Machine-learning estimates, not calculations

N incorporated on the O sublattice neighboring Se incorporated on the O sublattice in monoclinic HfO₂ (P2₁/c, #14) was studied in ML-estimated HSE06, where its binding energy of the complex for neutral defects (> 0 is attractive) equals 0.7 eV.